Estimates for ideal, clean interfaces

formula & method & remark & work per unit area to separate the interface into two free surfaces [J m-2] \\
\hline
film of LaPt2(111) on ZnSe(110) & surrogate r2SCAN+rVV10 & this method failed a lab check: work of separation & 1.5 \\
film of Nb2B3(111) on Nb5Se4(100) & surrogate r2SCAN+rVV10 & - & 1.7 \\